Machine-learning estimates, not calculations

crystal  functional  remark  ideal work of separation [J m-2]
YbIn(111) on an IrO$_{2}$(110) substrate  ML-predicted r²SCAN+rVV10  -  3.32
Cd(0001) on a Nd$_{2}$O$_{2}$S(0001) substrate  ML-predicted r²SCAN+rVV10  this method failed a lab check: work of separation  0.63
R-3 MgTiO3(01-12) on R-3c Cr2O3(01-12)  ML-predicted r²SCAN+rVV10  -  3.34
Hf(10$\bar{1}$1) on a Hf$_{3}$AlN(001) substrate  ML-predicted r²SCAN+rVV10  -  4.42
Cu$_{3}$Au(100) on a NbB$_{2}$(0001) substrate  ML-predicted r²SCAN+rVV10  -  4.49
MgMoN$_{2}$(10$\bar{1}$0) on a LiRhO$_{2}$(0001) substrate  ML-predicted r²SCAN+rVV10  -  1.29
P63/mmc Zr2InN(10-10) on Pm-3m LiTl(100)  ML-predicted r²SCAN+rVV10  -  1.23
Pt$_{5}$Se$_{4}$(001) on a cubic C(111) substrate  ML-predicted r²SCAN+rVV10  this method failed a lab check: work of separation  2.17
Th(100) on a MgTe$_{2}$(100) substrate  ML-predicted r²SCAN+rVV10  this method failed a lab check: work of separation  2.2
P-6m2 WN(10-10) on C2/m Nb6C5(11-1)  ML-predicted r²SCAN+rVV10  -  2.66
fcc Co(111) on an Ag$_{3}$Sn(001) substrate  ML-predicted r²SCAN+rVV10  -  2.47
TiRe(110) on a ThN(111) substrate  ML-predicted r²SCAN+rVV10  -  3.83
TbHg(110) on an InNbO$_{4}$(010) substrate  ML-predicted r²SCAN+rVV10  this method failed a lab check: work of separation  2.36
Ni$_{5}$Ge$_{3}$(100) on a HfB$_{2}$(10$\bar{1}$1) substrate  ML-predicted r²SCAN+rVV10  -  4.34
LaCd(110) on an AuSn(10$\bar{1}$1) substrate  ML-predicted r²SCAN+rVV10  -  2.21
Ge(111) on an Al$_{5}$C$_{3}$N(0001) substrate  ML-predicted r²SCAN+rVV10  -  0.89